Task: estimate the ML-r2SCAN with spin–orbit coupling result for MgSb₂O₄ (P4₂/mbc).
Answer: r2SCAN+SOC band gap 2.8 eV

Q: What does ML-r2SCAN with spin–orbit coupling give for NaCe₄Tl₇I₁₆Br₈ (P2₁/c)?
A: The r2SCAN+SOC band gap is 0.7 eV.

Task: estimate the ML-r2SCAN with spin–orbit coupling result for Rb₂As₂Ge (Fmmm).
Answer: r2SCAN+SOC band gap 1.0 eV

Task: estimate the ML-r2SCAN with spin–orbit coupling result for MgB₂Se₄ (P2₁/c).
Answer: r2SCAN+SOC band gap 2.7 eV

Q: What does ML-r2SCAN with spin–orbit coupling give for the sodium indium antimonide Na₃InSb₂ (Ibam)?
A: The r2SCAN+SOC band gap is 0.5 eV.

Q: What does ML-r2SCAN with spin–orbit coupling give for the cesium protactinium oxide CsPaO₃ (Pm-3m)?
A: The r2SCAN+SOC band gap is 2.8 eV.

Task: estimate the ML-r2SCAN with spin–orbit coupling result for the lithium calcium tin bromide Li₂CaSnBr₆ (R3).
Answer: r2SCAN+SOC band gap 3.5 eV

Task: estimate the ML-r2SCAN with spin–orbit coupling result for NaTlCu₆Hg₃S₃Br₈ (P1).
Answer: r2SCAN+SOC band gap 1.1 eV

Task: estimate the ML-r2SCAN with spin–orbit coupling result for the calcium magnesium tungsten sulfide Ca₂MgWS₆ (Pnma).
Answer: r2SCAN+SOC band gap 1.0 eV

Task: estimate the ML-r2SCAN with spin–orbit coupling result for AlGe₂Se (R-3m).
Answer: r2SCAN+SOC band gap 0.5 eV

Q: What does ML-r2SCAN with spin–orbit coupling give for Cs₃VTe₂Se₂ (Fmm2)?
A: The r2SCAN+SOC band gap is 1.1 eV.

Q: What does ML-r2SCAN with spin–orbit coupling give for SnH₂Cl₂ (P2₁)?
A: The r2SCAN+SOC band gap is 3.6 eV.

Q: What does ML-r2SCAN with spin–orbit coupling give for SeO₃ (selenium trioxide) (Ama2)?
A: The r2SCAN+SOC band gap is 3.2 eV.

Task: estimate the ML-r2SCAN with spin–orbit coupling result for ordered BaSe₀.₅S₀.₅ (R3m).
Answer: r2SCAN+SOC band gap 2.5 eV

Q: What does ML-r2SCAN with spin–orbit coupling give for Se₁₄H₉F₅Pb₂O₂ (P2₁)?
A: The r2SCAN+SOC band gap is 1.8 eV.

Task: estimate the ML-r2SCAN with spin–orbit coupling result for the yttrium indium telluride YInTe₃ (Ama2).
Answer: r2SCAN+SOC band gap 0.9 eV

Task: estimate the ML-r2SCAN with spin–orbit coupling result for the calcium indium aluminum selenide CaInAlSe₄ (Cmcm).
Answer: r2SCAN+SOC band gap 1.1 eV

Q: What does ML-r2SCAN with spin–orbit coupling give for Eu(HF₂)₂ (Fddd)?
A: The r2SCAN+SOC band gap is 0.7 eV.

Q: What does ML-r2SCAN with spin–orbit coupling give for α-BaCu₄S₃?
A: The r2SCAN+SOC band gap is 0.6 eV.

Q: What does ML-r2SCAN with spin–orbit coupling give for SnO(SeO₄) (C2/c)?
A: The r2SCAN+SOC band gap is 2.6 eV.

Task: estimate the ML-r2SCAN with spin–orbit coupling result for Ca₂ZnAsI₃ (R-3).
Answer: r2SCAN+SOC band gap 2.0 eV

Task: estimate the ML-r2SCAN with spin–orbit coupling result for the francium silver actinium fluoride FrAgAc₂F₈ (P2/m).
Answer: r2SCAN+SOC band gap 3.5 eV

Task: estimate the ML-r2SCAN with spin–orbit coupling result for the samarium nickel manganese oxide Sm₂NiMnO₆ (P2₁/c) (remark: 4f levels left out).
Answer: r2SCAN+SOC band gap 1.9 eV

Task: estimate the ML-r2SCAN with spin–orbit coupling result for CsLi2NpO5 (R3m).
Answer: r2SCAN+SOC band gap 0.9 eV

Q: What does ML-r2SCAN with spin–orbit coupling give for C₁₆H₁₂Al₂N₈ (P-1)?
A: The r2SCAN+SOC band gap is 2.0 eV.

Task: estimate the ML-r2SCAN with spin–orbit coupling result for SrLa4Ti4O15 (P3c1).
Answer: r2SCAN+SOC band gap 3.3 eV

Q: What does ML-r2SCAN with spin–orbit coupling give for Tl3Pb2CaF9 (P-3m1)?
A: The r2SCAN+SOC band gap is 3.6 eV.

Task: estimate the ML-r2SCAN with spin–orbit coupling result for Hg₁₇N₁₅BrO₂ (P2₁).
Answer: r2SCAN+SOC band gap 0.5 eV

Task: estimate the ML-r2SCAN with spin–orbit coupling result for SrCaZnAs2 (Cmc21).
Answer: r2SCAN+SOC band gap 0.9 eV

Task: estimate the ML-r2SCAN with spin–orbit coupling result for C₆H₁₅Cu₆NS₅ (P-1).
Answer: r2SCAN+SOC band gap 1.6 eV

Q: What does ML-r2SCAN with spin–orbit coupling give for Sr₂GeAs₂ (P2₁/c)?
A: The r2SCAN+SOC band gap is 0.8 eV.

Task: estimate the ML-r2SCAN with spin–orbit coupling result for the titanium vanadium chloride TiVCl₄ (P2/c).
Answer: r2SCAN+SOC band gap 1.1 eV